RuAl–GaN(0001) interface | ML-r2SCAN meta-GGA | interfacial energy σ 2.0 J m-2
a-(Al2O3)0.37(SiO2)0.551(Y2O3)0.08 | ML-HSE06 hybrid DFT (remark: a learned potential made the glass) | estimated bandgap with tail states 5.6 eV